# Learned estimates of DFT results

PoBr3H(010) (Pmn21) / ML-r2SCAN+rVV10 / VBM depth below vacuum 7.07 eV
NaTiVN3(011) (Pc) / ML-r2SCAN / VBM depth below vacuum 3.01 eV
YP3S6 (P21/m), (001) surface / ML-r2SCAN+rVV10 / VBM depth below vacuum 5.90 eV
Ba3V2S7(10-10) (P63) / ML-r2SCAN+rVV10 / VBM depth below vacuum 3.58 eV
strontium selenate(001) (I41/a) / ML-r2SCAN / VBM depth below vacuum 7.63 eV
Li2FeCrO4(011) (Cmm2) / ML-r2SCAN+U+rVV10 / VBM depth below vacuum 4.46 eV
SiTeO(001) (P-1) / ML-r2SCAN / VBM depth below vacuum 5.44 eV
La2Sc3In15S30(001) (I4/m) / ML-r2SCAN+rVV10 / VBM depth below vacuum 6.03 eV
LiNb2O4(001) (Pbcm) / ML-r2SCAN / VBM depth below vacuum 3.26 eV
LuGa(AlS3)2(10-14) (R-3) / ML-r2SCAN / VBM depth below vacuum 6.44 eV
NiNb3F18(01-1) (P-1) / ML-r2SCAN / VBM depth below vacuum 9.80 eV
ZnSc2GeN4(110) (Pmn21) / ML-r2SCAN / VBM depth below vacuum 4.58 eV
KTlBeF6(11-2) (P21/m) / ML-r2SCAN / VBM depth below vacuum 8.87 eV
Tl2TiSeS2(001) (P21/m) / ML-r2SCAN+rVV10 / VBM depth below vacuum 4.73 eV
lithium yttrium tungstate(100) (P2/c) / ML-r2SCAN / VBM depth below vacuum 7.43 eV
Sr2NdMoO5N(110) (Cmc21) / ML-r2SCAN (remark: 4f levels left out) / VBM depth below vacuum 5.13 eV
ordered ZnTe0.25Se0.625S0.125(21-30) (P3m1) / ML-r2SCAN / VBM depth below vacuum 5.54 eV
ordered K0.5Na0.5Ag3S2(0001) (R-3m) / ML-r2SCAN+rVV10 / VBM depth below vacuum 3.67 eV
Na2HgO2 (P21/c), (11-1) surface / ML-r2SCAN / VBM depth below vacuum 4.38 eV
KLuBeSe3(010) (Cmcm) / ML-r2SCAN / VBM depth below vacuum 3.27 eV
Rb3AlO3(11-1) (C2/m) / ML-r2SCAN / VBM depth below vacuum 2.70 eV
Mg2MnTaO6(100) (P1) / ML-r2SCAN+U / VBM depth below vacuum 5.62 eV
barium gallate(101) (P21) / ML-r2SCAN+U / VBM depth below vacuum 5.42 eV
K3AsSe4 (P2/c), (10-1) surface / ML-r2SCAN / VBM depth below vacuum 4.47 eV
ZnCaSe2(010) (Pmn21) / ML-r2SCAN / VBM depth below vacuum 5.52 eV
CaEuSe2(110) (I-42d) / ML-r2SCAN+rVV10 / VBM depth below vacuum 2.79 eV
AlTa3N6(010) (Cm) / ML-r2SCAN+rVV10 / VBM depth below vacuum 5.50 eV
Ca2MnSnO6(111) (P21/c) / ML-r2SCAN+U / VBM depth below vacuum 6.43 eV
KTlGaAlO4 (C2/c), (001) surface / ML-r2SCAN / VBM depth below vacuum 5.26 eV
ordered Y3VMo0.5W0.5O10(010) (Pc) / ML-r2SCAN+rVV10 / VBM depth below vacuum 6.98 eV
C6H15ClN4O2 (Cm), (010) surface / ML-r2SCAN / VBM depth below vacuum 5.86 eV
Cs2AgSbSe4(100) (I-4) / ML-r2SCAN / VBM depth below vacuum 5.26 eV